Approximate values from a learned model for materials that may not exist (not first-principles results).

dysprosium disilicate (C2/m) (at 300 K) was studied in ML-DFT-r2SCAN, where its isotopically pure κ_ph equals 8 W/(m K).